# Surrogate-model predictions for materials that may not exist (not first-principles results)

compound	symmetry	theory	remark	estimated bandgap [eV]
Ag$_{3}$ZnI$_{3}$	No. 8	ML-HSE06 hybrid DFT	-	1.76
Na$_{8}$Cd$_{15}$Al$_{8}$NiO$_{32}$	No. 82	ML-GW (G₀W₀@r2SCAN)	-	1.78
La$_{7}$Mn$_{4}$Se$_{12}$	No. 14	ML-HSE06 hybrid DFT	-	0.43
Rb$_{4}$Sc$_{3}$Sb$_{3}$Se$_{8}$S	No. 164	ML-HSE06 hybrid DFT	-	0.97
CaSbScO4	I4mm	ML-HSE06 hybrid DFT	-	1.71
Gd$_{6}$FeRhCl$_{8}$O$_{8}$	No. 38	ML-HSE06 hybrid DFT	-	2.82
Ba$_{3}$Be$_{8}$GeTe$_{12}$	No. 1	ML-DD-RSH-CAM with spin-orbit coupling	-	1.64
NaKSe	No. 129	ML-HSE06+D3	-	3.15
Ba$_{2}$AuSe	No. 63	ML-HSE06 hybrid DFT	-	0.00
Y$_{8}$Sc$_{7}$CrO$_{24}$	No. 2	ML-HSE06 hybrid DFT	-	5.02
Cr$_{2}$CuNi$_{2}$F$_{12}$	No. 121	ML-HSE06 hybrid DFT	-	3.17
PrSmCS	No. 160	ML-HSE06 hybrid DFT	4f levels left out	0.23